Machine-learning estimates, not calculations

compound & theory & remark & work of separation [J/m²] \\
\hline
Pt(111)/PtGe2(101) interface & ML-r²SCAN+rVV10 & - & 3.17 \\
W5Si3(110)/Si2CN4(100) interface & ML-r²SCAN+rVV10 & this method failed a lab check: work of separation & 2.44 \\
hexagonal Co(10-11)/ErNiSb(110) interface & ML-r²SCAN+rVV10 & this method failed a lab check: work of separation & 2.84 \\
ZrSe3(001)/Cu2ZnSnS4(001) interface & ML-r²SCAN+rVV10 & - & 0.4 \\
TaO2(100)/Ag2SO4(001) interface & ML-r²SCAN+rVV10 & this method failed a lab check: work of separation & 1.53 \\
SnO2(100)/Ba2SnO4(001) interface & ML-r²SCAN+rVV10 & - & 0.59 \\
VRh3(100)/Zr3Te(100) interface & ML-r²SCAN+rVV10 & - & 3.72 \\
SnS(100)/Sr2NBr(10-14) interface & ML-r²SCAN+rVV10 & - & 0.8 \\